Surrogate-model predictions

formula, theory, remark, work of separation [J/m²]
cuprite Cu₂O(110) deposited on cubic RbI(110), surrogate r²SCAN+rVV10, -, 0.78
Pm-3m Rb3AuO(110) on P-62m NaO(10-10), surrogate r²SCAN+rVV10, -, 0.75
Ca(001) on HfN(110) (rock salt structure), surrogate r²SCAN+rVV10, "this method has passed no lab check, and failed one on pairs that react", 2.49
α-B₆O(011̄2) deposited on B1 KF(100), surrogate r²SCAN+rVV10, -, 0.86